# ML estimates for real and hypothetical materials

compound & space group & theory & density of states at the Fermi energy [per eV per atom] \\
\hline
Ti3OsS6 & R-3 & ML-DFT (r2SCAN) & 0.47 \\
Ta2Al4B5 & C2/m & ML-DFT (r2SCAN) & 0.22 \\
Sr3Ti3O8 & Fd-3m & ML-DFT-PBEsol & 0.26 \\
SnVO3 & Pm-3m & ML-r2SCAN+U & 0.27 \\